Task: estimate the ML-DFT (r2SCAN) result for GeSi2N4 (P-3).
Answer: predicted band gap 4.3 eV

Q: What does ML-DFT (r2SCAN) give for the (Al_Mo + Mo_Al) defect complex in AlMo4Te8 (F-43m) (charge: 0)?
A: The energy to exchange two nearby atoms is 2.4 eV.

Task: estimate the ML-r²SCAN+rVV10 result for Sr2Bi2Se5 (P2_1).
Answer: bulk modulus 37 GPa

Task: estimate the ML-DFT (r2SCAN) result for Sr2ZnMoO6 (R3m) (remark: without LO-TO splitting).
Answer: top optical phonon 831 cm-1

Q: What does ML-HSE06+D3 give for Cu4HfSe4 (P-43m)?
A: The predicted band gap is 2.4 eV.

Task: estimate the ML-DFT (r2SCAN) result for the (0 0 1) facet of Ba8Zr7VO24 (I4/mmm).
Answer: ionization energy 2.8 eV

Q: What does ML-DFT (r2SCAN) give for a dilute Co impurity in iridium (Fm-3m)?
A: The heat of solution from its element is 0.1 eV.

Q: What does ML-DFT (r2SCAN) give for the (21-30) facet of Zr3ScZn5GaIr3 (P31m)?
A: The work function is 3.9 eV.

Task: estimate the ML-r²SCAN+U+rVV10 result for the (-1 1 2) facet of MgMn5O9F (P1).
Answer: surface energy 1.0 J/m2

Q: What does ML-DFT (r2SCAN) give for ordered Ag2Sn0.375Ge2.625 (P4_2/mnm)?
A: The bulk modulus is 71 GPa.

Q: What does ML-HSE06+SOC give for the interface of GaAs with Zn0.75Cd0.25S0.625Se0.375 (substrate: Zn0.6875Cd0.3125Se(001)) (remark: this method failed a lab check)?
A: The electron barrier from the first layer into the second is 0.1 eV.

Q: What does ML-r²SCAN+rVV10 give for 4H SiC(11-20) deposited on SiO2(001) [P4_12_12] (remark: this method failed a lab check)?
A: The work of separation is 2.6 J/m².